Machine-learning estimates, not calculations

monoclinic hafnia, titanium-copper pair (Ti_Hf–Cu_i) | ML-predicted HSE06 | binding energy (positive if they attract) (between neutral defects) 2.06 eV
3C-SiC in F-43m, Cl on C's site next to Na on C's site | ML-predicted HSE06 (remark: shallow levels aren't counted) | transition level above valence band (+1/0) 1.93 eV
α-Al2O3 in R-3c, interstitial Co next to interstitial Cr | ML-predicted HSE06 (remark: shallow levels aren't counted) | transition level above valence band (+6/+5) 0.16 eV
cubic diamond (carbon), nitrogen-oxygen pair (N_i–O_i) | surrogate HSE06 | binding energy (positive if they attract) (between neutral defects) 2.36 eV